Estimates from a network trained on simulations (not first-principles results).

When Sc(0001) on HfC(001) (rock salt structure) is calculated with ML-r²SCAN+rVV10 (remark: this method failed a lab check), the work of separation is 2.9 J/m².

When the CuPd (110)/TaN (10−10) (tungsten carbide structure) interface is calculated with ML-r²SCAN+rVV10 (remark: this method failed a lab check), the work of separation is 2.3 J/m².